crystal & symmetry & method & electron band mass [m_0] \\
\hline
Tl$_{3}$Pb$_{2}$PaSe$_{6}$ (thallium lead protactinium selenide) & #12 & ML-r2SCAN+rVV10 & 12.0 \\
RuPoBr6 & R3 & ML-r2SCAN+rVV10 & 2.15 \\
Li4Ni3Mn(PO4)4 & Pm & ML-r2SCAN+U & 24.2 \\
lithium metaborate dihydrate & #61 & ML-r2SCAN, over all directions & 0.58 \\
KAg$_{2}$SbS$_{4}$ & #154 & ML-r2SCAN+rVV10 & 0.31 \\
Ca3P14 & P21/c & ML-r2SCAN & 1.28 \\
Sr$_{2}$VWO$_{6}$ (strontium vanadium tungsten oxide) & #12 & ML-r2SCAN+U & 1.05 \\
La2Si2MoO10 & Imm2 & ML-r2SCAN & 8.6 \\
C12H10Cl2NLiO5 & P-1 & ML-r2SCAN+rVV10 & 7.9 \\
Cu$_{3}$TeS$_{3}$F & #18 & ML-r2SCAN & 0.73 \\
SrNd$_{3}$Si$_{3}$ClO$_{11}$ & #4 & ML-r2SCAN & 1.27 \\
C$_{8}$H$_{12}$CuAs$_{2}$O$_{8}$Se$_{2}$ & #14 & ML-r2SCAN+rVV10 & 19.7 \\
strontium sulfite & #14 & ML-HSE06 with spin-orbit coupling where it matters, over all directions & 2.18 \\
PbGeO$_{4}$ & #8 & ML-r2SCAN & 0.208 \\
lanthanum(III) tungstate & #2 & ML-r2SCAN & 5.9 \\
NaMgIrH$_{6}$ (sodium magnesium iridium hydride) & #129 & ML-r2SCAN & 0.57 \\
Rb2NiO2 & Cm & ML-r2SCAN+U+rVV10 & 14.5 \\
H$_{13}$C$_{6}$Br$_{2}$N$_{9}$ & #14 & ML-r2SCAN+rVV10 & 6.4 \\
Mo$_{2}$SiO$_{8}$ & #20 & ML-r2SCAN+rVV10 & 1.50 \\
Si2H9MnNO7P2 & Cc & ML-r2SCAN+U+rVV10 & 0.74 \\
Co$_{5}$I$_{3}$O$_{16}$ & #8 & ML-r2SCAN+U & 1.97 \\
NiGaCrO$_{4}$ (nickel gallium chromium oxide) & #11 & ML-r2SCAN+U & 1.67 \\
Cs$_{2}$BeH$_{4}$ (cesium beryllium hydride) & #62 & ML-r2SCAN & 0.97 \\
SnPdF$_{8}$ (tin palladium fluoride) & #14 & ML-r2SCAN+rVV10 & 4.5 \\
CeCuSe2 & P21/c & ML-r2SCAN & 4.3 \\
Pb$_{2}$CdBr$_{6}$ (lead cadmium bromide) & #162 & ML-r2SCAN+rVV10 & 0.55 \\
SbS$_{2}$ & #12 & ML-r2SCAN+rVV10 & 0.39 \\
ZnPbF5 & P21/c & ML-r2SCAN+U & 1.61 \\
K$_{9}$Mg$_{3}$MnCoPd$_{9}$O$_{26}$ & #1 & ML-r2SCAN+U & 10.3 \\
AlNaK$_{2}$GeS$_{5}$ & No. 1 & ML-r2SCAN & 1.23 \\
LiTlBeCl4 & P21/m & ML-r2SCAN+rVV10 & 0.90 \\
RbTl$_{2}$NbS$_{4}$ (rubidium thallium niobium sulfide) & #121 & ML-r2SCAN+rVV10 & 1.45 \\